A fitted model's guesses for real and hypothetical materials (not calculations)

ML-r2SCAN+rVV10 predicts that tetragonal ZrS (001) deposited on cubic HfC (100), coincidence cell 2 (remark: this method failed a lab check) has an interfacial work of separation of 0.98 J m⁻².

ML-RPBE predicts that Ti2CrS4(101) (#12) has a ΔE_H (RPBE) of 0.50 eV.

ML-HSE06 gives ZnAl2Ba5Se3S6 (#57) a high-frequency dielectric constant of 4.83.

ML-r2SCAN predicts that the amorphous SiO2/HfO2 interface with 3.6×10¹⁴ cations per cm² (50% Gd, 50% La) added as an oxide layer (remark: a learned potential made the glass; this method failed a lab check; the HfO2 is largely crystalline) has a V_th shift of -0.561 V.